Calculated results with some random noise added

Q: What does approximate HSE06 give for C occupying one N site adjacent to an interstitial Ga atom in wurtzite GaN (P63mc)?
A: The transition level above valence band (+2/0) is 2.5 eV.

Task: estimate the approximate r2SCAN result for interstitial B diffusion in AlN (P63mc) (wurtzite, charge -1, unpaired electrons: 2) (remark: If the spin changes on the way, to 0 unpaired electrons, the barrier in r2SCAN could be as low as 0.70 eV; In HSE06 the form with 0 unpaired electrons is 0.08 eV lower, and its own barrier is 0.64 eV).
Answer: long-range migration barrier (within the (0 0 1) plane) 2.22 eV

Q: What does approximate HSE06 give for N hopping via vacancies in MgO (Fm-3m) (rock-salt, on O's site, paired with a vacancy of O, charge -1)?
A: The migration barrier (in all three dimensions) is 4.95 eV.

Q: What does approximate HSE06 give for chlorine replacing a selenium atom beside chlorine substituting for selenium in zinc-blende ZnSe (remark: the host may rearrange around Cl_Se–Cl_Se(0))?
A: The complex binding energy, Cl_Se(+1) + Cl_Se(+1) + 2 e⁻ → Cl_Se–Cl_Se(0) is 0.38 eV.